Rough figures, taken from calculations and perturbed at random

| crystal | symmetry | system | theory | remark | result |
|---|---|---|---|---|---|
| Si | - | Hf on interstitial sites [0], diamond-cubic, unpaired electrons: 2 | approximate r2SCAN | If the spin changes on the way, to 0 unpaired electrons, the barrier in HSE06 could be as low as 2.17 eV | energy barrier for diffusion (excluding formation) (in all three dimensions) 1.99 eV |
| zinc-blende ZnTe | - | Fe in interstitial configuration in charge state +1, unpaired electrons: 3 | approximate r2SCAN | The search reached its limit of time before it had tried every likely hop, so a lower path is likelier than usual | kinetic barrier to long-range diffusion (in all three dimensions) 0.01 eV |
| fluorite CaF2 | - | lanthanum substituting for calcium paired with oxygen at a fluorine site | approximate HSE06 | - | neutral complex dissociation energy 5.09 eV |
| GaSb | F-43m | migration of interstitial Zn, zinc-blende, charge 0 | approximate HSE06 | At the lowest form or the saddle a carrier is only weakly bound, and spreads over much of the supercell | migration enthalpy (in all three dimensions) 1.87 eV |
| zircon, ZrSiO4 | - | C_O + V_O complex [0] | approximate HSE06 | In r2SCAN a form with the empty site further from the guest, or the host further rearranged, lies up to 0.8 eV below the lowest compact form | hopping barrier for long-range diffusion (along [1 0 0]) 1.86 eV |
| zinc-blende SiGe | - | B replacing a Ge atom paired with a B_Si substitution, an ordered alloy | approximate HSE06 | B_Si(-1) can rearrange into a lower defect | energy lowering upon pairing, B_Ge(-1) + B_Si(-1) → B_Ge–B_Si(-2) -0.56 eV |
| 4H-SiC | - | single O atom replacing C and the O interstitial on neighbouring sites | approximate HSE06 | - | energy gain upon O_C(+2) + O_i(0) → O_C–O_i(+2) 0.96 eV |
| Hf0.5Zr0.5O2 in hafnia's polar orthorhombic form, with Hf and Zr in alternate (001) planes | - | Ti occupying one Hf site paired with a single Ga atom replacing Hf at nearest-neighbour distance | approximate HSE06 | the host may rearrange around Ga_Hf–Ti_Hf(+2); the host may rearrange around Ga_Hf(+1); the host may rearrange around Ti_Hf(+2) | binding energy (positive if they attract) (Fermi level at the host's own trapped hole's level) 0.04 eV |
| wurtzite ZnO | P63mc | Li atom occupying a Zn site beside Li at a Zn site | approximate HSE06 | Li_Zn probably holds its hole too weakly here | binding energy associated with Li_Zn(-1) + Li_Zn(-1) → Li_Zn–Li_Zn(-2) -0.86 eV |
| wurtzite GaN | P63mc | substitutional As on the N site directly beside P on the N sublattice | approximate HSE06 | - | binding energy associated with As_N(+1) + P_N(+1) → As_N–P_N(+2) 1.53 eV |
| Sc2O3 | Ia-3 | -4 state of Mg_Sc–V_Sc pair, bixbyite | approximate HSE06 | The guest and the vacancy have formal charges of one sign, so they may repel, and be kept together only by the definition | rate-limiting migration barrier (in all three dimensions) 2.47 eV |
| WS2 | - | Cu(i) in charge state +1, bulk 2H | approximate r2SCAN | - | migration barrier (within the (0 0 1) plane) 0.27 eV |
| crystalline InGaZnO4, with Ga and Zn ordered in rows | - | nearest-neighbour configuration of Al on the Ga sublattice and substitutional Mg on the Zn site | approximate HSE06 | - | binding energy at E_F = the conduction band's bottom 0.03 eV |
| m-ZrO2 | - | substitutional Ge on the Zr sublattice paired with Y at a Zr site | approximate HSE06 | - | binding energy of the pair in charge state -3 -0.25 eV |
| rutile SnO2 | P42/mnm | In_Sn-Zn_Sn complex | approximate HSE06 | the host may rearrange around In_Sn–Zn_Sn(0); the host may rearrange around Zn_Sn(+2) | complex binding energy with E_F at the valence band's top 0.61 eV |
| cubic BN | - | Mg in place of one B atom paired with Mg substituting for B | approximate HSE06 | - | binding energy of the pair in charge state -1 0.29 eV |
| fcc Au | - | mobile interstitial B | approximate r2SCAN | - | migration barrier (in all three dimensions) 0.6 eV |
| AlAs | - | vacancy-mediated N_As (V_As partner) [-1], zinc-blende | approximate r2SCAN | - | migration barrier (in all three dimensions) 2.32 eV |
| α-Al2O3 | - | nearest-neighbour pair of N substituting for O and one Cl atom in place of a host O atom | approximate HSE06 | Cl_O–N_O(+4) may not be converged; the host may rearrange around Cl_O–N_O(+4) | fixed-charge binding energy (q = +4) -0.07 eV |
| cuprite (Cu2O) | - | Cl occupying one O site and the Cl-on-O substitution on neighbouring sites | approximate HSE06 | - | complex binding energy, Cl_O(+1) + Cl_O(+1) → Cl_O–Cl_O(+2) -0.28 eV |
| zinc-blende InP | - | Be on In's site next to Be on In's site | approximate HSE06 | - | binding energy (positive if they attract) (Be_In(-1) + Be_In(-1) → Be_In–Be_In(-2)) -0.16 eV |
| Ir | Fm-3m | Re(Ir) diffusing via V(Ir), fcc | approximate r2SCAN | - | diffusion barrier (in all three dimensions) 3.23 eV |
| wurtzite AlN | P63mc | Zr on Al's site next to a vacancy of N | approximate HSE06 | - | defect-pair binding energy for Zr_Al(+1) + v_N(+1) → Zr_Al–v_N(+2) -0.46 eV |
| Ga2O3 | C2/m | interstitial P diffusion, β-phase, charge +3 | approximate HSE06 | - | activation energy for migration (along [0 1 0]) 2.21 eV |